As on S's site in WS2 (space group P63/mmc) was studied in an ML model of the study of a defect (r2SCAN+rVV10, against HSE06's band edges) (remark: further charges may be stable), where its ΔH_f of the defect at E_F = E_VBM + E_g/2 in its most favorable growth limit equals 0.29 eV.
trigonal BaAl₂Ge₂O₈ (space group P3̄) was studied in ML-r2SCAN, where its compression modulus equals 84 GPa.
Within ML-r2SCAN+rVV10 with HSE06 band edges, the YF₃ (010)–CuZn (110) interface is found to have a φ_Bn of 3.90 eV.
Within ML-HSE06 + spin-orbit coupling, Zn0.4375Cd0.5625Se/AlAs0.6875Sb0.3125 on In0.375Al0.625As(001) (remark: this method failed a lab check) is found to have a VBO (Zn₀.₄₃₇₅Cd₀.₅₆₂₅Se relative to AlAs₀.₆₈₇₅Sb₀.₃₁₂₅) of -0.85 eV.
Within ML-PBEsol, cubic Ta₃Fe₄MoOs (space group F4̄3m) is found to have a predicted energy gap of 0.00 eV.
Within ML-r2SCAN with HSE06 band edges, Si (001) covered by ZrNi₃, with Al segregation (remark: this method failed a lab check) is found to have a φ_Bn of 0.45 eV.
a-(Y₂O₃)₀.₅(HfO₂)₀.₂₈₆(La₂O₃)₀.₀₈₇(SiO₂)₀.₁₂₇ was studied in ML-r2SCAN+rVV10 (remark: a learned potential made the glass), where its Young's modulus equals 111 GPa.
Within ML-r2SCAN, cubic Mg₂ZrPt (space group F4̄3m) is found to have a rigidity modulus of 51 GPa.
A (101) slab of monoclinic CuMg₂WO₆ (space group C2/c) was studied in ML-r2SCAN, where its ionization potential equals 6.16 eV.
Within ML-r2SCAN+rVV10, 1L MoSSe (S side down)/Ir (100) is found to have a work of adhesion W_adh for rigid separation of 1.89 J m-2.
TiTe2 (space group P-3m1) was studied in ML-r2SCAN+rVV10 (remark: without LO-TO splitting), where its top zone-centre optical mode equals 262 cm^-1.
The (001) surface of YAmV2O8 (space group I-4m2) (from the bulk band edges) was studied in ML-r2SCAN, where its ionization potential equals 6.26 eV.